# Properties predicted by machine learning

When CrCa$_{5}$Se$_{8}$ [I-4m2, No. 119] is calculated with ML-HSE06, the linear birefringence is 0.08.
We ran ML-r2SCAN on V$_{6}$TaSi$_{2}$ [Immm, No. 71] and found that its ρλ product along the best axis is 15 ×10⁻¹⁶ Ω m².
When CaGeN$_{2}$(110) on top of Th$_{2}$N$_{2}$Te(101) is calculated with ML-r2SCAN+rVV10 with HSE06 band edges, the conduction band lineup (CaGeN$_{2}$ measured from Th$_{2}$N$_{2}$Te) is 1.0 eV.
We ran ML-r2SCAN+rVV10 shifted to the HSE06 gap on CsScS$_{2}$ [R-3m, No. 166] and found that its optical absorption edge at 1 μm⁻¹ (direct transitions only) is 3.4 eV.
When a-Hf$_{0.59}$La$_{0.38}$Mg$_{0.03}$O$_{1.78}$ is calculated with ML-r2SCAN+rVV10 (remark: a learned potential made the glass), the mean bond length is 2.26 angstrom.
We ran ML-r2SCAN on Ca$_{3}$Hf$_{2}$ZrN$_{6}$ [C2/m, No. 12] and found that its density of states effective mass of holes is 0.8 m_e.
We ran ML-r2SCAN on LaMoSn [Pcca] and found that its ε$_{2}$^inter(1.25 eV) is 23.
When Ba$_{3}$Mg$_{10}$Zn$_{5}$In$_{5}$ [Pma2, No. 28] is calculated with ML-r2SCAN, the v$_{l}$ is 4.0 km/s.